{"compound": "(Al2O3)0.277(SiO2)0.462(B2O3)0.169(Y2O3)0.092 glass", "method": "ML-r2SCAN with HSE06's shift", "remark": "a learned potential made the glass; this method failed a lab check", "estimated Tauc gap [eV]": 6.56}
{"compound": "(ZrO2)0.39(HfO2)0.35(SiO2)0.26 glass", "method": "ML-r2SCAN with HSE06's shift", "remark": "a learned potential made the glass; this method failed a lab check", "estimated Tauc gap [eV]": 5.42}
{"compound": "amorphous Si59Mg29Ti12 oxide", "method": "ML-r2SCAN with HSE06's shift", "remark": "a learned potential made the glass; this method failed a lab check", "estimated Tauc gap [eV]": 4.54}
{"compound": "Hf23Si36As41 glass", "method": "ML-r2SCAN with HSE06's shift", "remark": "a learned potential made the glass; this method failed a lab check", "estimated Tauc gap [eV]": 1.89}
{"compound": "(ZrO2)0.53(MgO)0.22(SiO2)0.15(HfO2)0.1 glass", "method": "ML-r2SCAN with HSE06's shift", "remark": "a learned potential made the glass; this method failed a lab check", "estimated Tauc gap [eV]": 5.37}
{"compound": "Ge24Sb12Te64 glass", "method": "ML-r2SCAN with HSE06's shift", "remark": "a learned potential made the glass; this method failed a lab check", "estimated Tauc gap [eV]": 0.51}
{"compound": "Hf0.92Sn0.08O1.405N0.396 glass", "method": "ML-r2SCAN with HSE06's shift", "remark": "a learned potential made the glass; this method failed a lab check", "estimated Tauc gap [eV]": 3.69}
{"compound": "amorphous Ta39Cu38Nb17Si6 oxide", "method": "ML-r2SCAN with HSE06's shift", "remark": "a learned potential made the glass; this method failed a lab check", "estimated Tauc gap [eV]": 4.18}
{"compound": "As30Se47S23 glass", "method": "ML-r2SCAN with HSE06's shift", "remark": "a learned potential made the glass; this method failed a lab check", "estimated Tauc gap [eV]": 1.69}
{"compound": "amorphous Al38Ca32Lu30 oxynitride with 31% N", "method": "ML-r2SCAN with HSE06's shift", "remark": "a learned potential made the glass; this method failed a lab check", "estimated Tauc gap [eV]": 3.77}
{"compound": "Al0.34Hf0.33Zr0.33O1.308N0.348 glass", "method": "ML-r2SCAN with HSE06's shift", "remark": "a learned potential made the glass; this method failed a lab check", "estimated Tauc gap [eV]": 3.91}
{"compound": "Ge10Si7Te83 glass", "method": "ML-r2SCAN with HSE06's shift", "remark": "a learned potential made the glass; this method failed a lab check", "estimated Tauc gap [eV]": 0.64}
{"compound": "B0.43Al0.33Si0.12La0.12O0.685N0.583 glass", "method": "ML-r2SCAN with HSE06's shift", "remark": "a learned potential made the glass; this method failed a lab check", "estimated Tauc gap [eV]": 4.76}
{"compound": "amorphous Si97W3 oxynitride with 20% N", "method": "ML-r2SCAN with HSE06's shift", "remark": "a learned potential made the glass; this method failed a lab check", "estimated Tauc gap [eV]": 4.91}
{"compound": "(SiO2)0.561(K2O)0.185(Na2O)0.089(ZrO2)0.166 glass", "method": "ML-r2SCAN with HSE06's shift", "remark": "a learned potential made the glass; this method failed a lab check", "estimated Tauc gap [eV]": 5.67}
{"compound": "amorphous Zr oxynitride with 36% N", "method": "ML-r2SCAN with HSE06's shift", "remark": "a learned potential made the glass; this method failed a lab check", "estimated Tauc gap [eV]": 3.21}
{"compound": "Si37As9Te54 glass", "method": "ML-r2SCAN with HSE06's shift", "remark": "a learned potential made the glass; this method failed a lab check", "estimated Tauc gap [eV]": 1.15}
{"compound": "amorphous Sn58Al29W13 oxide", "method": "ML-r2SCAN with HSE06's shift", "remark": "a learned potential made the glass; this method failed a lab check", "estimated Tauc gap [eV]": 3.46}
{"compound": "(SnO2)0.461(ZnO)0.236(Y2O3)0.124(WO3)0.18 glass", "method": "ML-r2SCAN with HSE06's shift", "remark": "a learned potential made the glass; this method failed a lab check", "estimated Tauc gap [eV]": 3.69}
{"compound": "(SrO)0.428(ZrO2)0.416(Ta2O5)0.156 glass", "method": "ML-r2SCAN with HSE06's shift", "remark": "a learned potential made the glass; this method failed a lab check", "estimated Tauc gap [eV]": 5.16}
{"compound": "amorphous Ga65Zr22W13 oxide", "method": "ML-r2SCAN with HSE06's shift", "remark": "a learned potential made the glass; this method failed a lab check", "estimated Tauc gap [eV]": 4.29}
{"compound": "(HfO2)0.539(Al2O3)0.198(SiO2)0.263 glass", "method": "ML-r2SCAN with HSE06's shift", "remark": "a learned potential made the glass; this method failed a lab check", "estimated Tauc gap [eV]": 5.86}
{"compound": "amorphous Hf57Al20Sc12Ta11 oxide", "method": "ML-r2SCAN with HSE06's shift", "remark": "a learned potential made the glass; this method failed a lab check", "estimated Tauc gap [eV]": 5.17}
{"compound": "Si0.57Ca0.38Y0.05O0.638N0.638 glass", "method": "ML-r2SCAN with HSE06's shift", "remark": "a learned potential made the glass; this method failed a lab check", "estimated Tauc gap [eV]": 4.69}
{"compound": "In8Se83S9 glass", "method": "ML-r2SCAN with HSE06's shift", "remark": "a learned potential made the glass; this method failed a lab check", "estimated Tauc gap [eV]": 1.36}
{"compound": "Sn0.64Sc0.22Mg0.14O0.7N0.7 glass", "method": "ML-r2SCAN with HSE06's shift", "remark": "a learned potential made the glass; this method failed a lab check", "estimated Tauc gap [eV]": 2.24}
{"compound": "(TiO2)0.85(MgO)0.15 glass", "method": "ML-r2SCAN with HSE06's shift", "remark": "a learned potential made the glass; this method failed a lab check", "estimated Tauc gap [eV]": 4.07}
{"compound": "Si0.53Hf0.47O0.478N1.015 glass", "method": "ML-r2SCAN with HSE06's shift", "remark": "a learned potential made the glass; this method failed a lab check", "estimated Tauc gap [eV]": 3.64}
{"compound": "(GeO2)0.599(B2O3)0.274(ZrO2)0.127 glass", "method": "ML-r2SCAN with HSE06's shift", "remark": "a learned potential made the glass; this method failed a lab check", "estimated Tauc gap [eV]": 5.65}
{"compound": "amorphous Ni43Y28Hf17Si12 oxide", "method": "ML-r2SCAN with HSE06's shift", "remark": "a learned potential made the glass; this method failed a lab check", "estimated Tauc gap [eV]": 4.71}
{"compound": "Si0.82Y0.18O1.342N0.379 glass", "method": "ML-r2SCAN with HSE06's shift", "remark": "a learned potential made the glass; this method failed a lab check", "estimated Tauc gap [eV]": 5.34}
{"compound": "(HfO2)0.561(Ta2O5)0.23(Y2O3)0.158(Lu2O3)0.05 glass", "method": "ML-r2SCAN with HSE06's shift", "remark": "a learned potential made the glass; this method failed a lab check", "estimated Tauc gap [eV]": 4.99}